Within ML-r²SCAN+rVV10, Cs5SiAs3 (#62) is found to have a bulk modulus K of 17 GPa.
magnetoplumbite-type strontium hexaaluminate (11-23) was studied in ML-r²SCAN+rVV10, where its valence band maximum below the vacuum level equals 5.3 eV.
Within ML-HSE, the (50-1) surface of SO2 (sulfur dioxide) (#12) (from the bulk band edges) is found to have a valence band maximum below the vacuum level of 8.4 eV.
TiV9 intermetallic (#123) was studied in ML-r²SCAN, where its bulk resistivity at room temperature equals 60 uOhm cm.
Within ML-r²SCAN+rVV10, KAsO3 (potassium metaarsenate) (#15) is found to have a G of 16 GPa.
Within ML-r²SCAN+rVV10, amorphous (Zr0.7Si0.3)O2 (remark: a learned potential made the glass) is found to have a Young's modulus of 112 GPa.
Within ML-r²SCAN+rVV10, amorphous Al6Se94 (remark: a learned potential made the glass) is found to have a ΔEf of 0.0 eV/atom.
IrCdAsO4 (Fdd2) was studied in ML-r²SCAN+rVV10, where its ΔEf equals -1.1 eV/atom.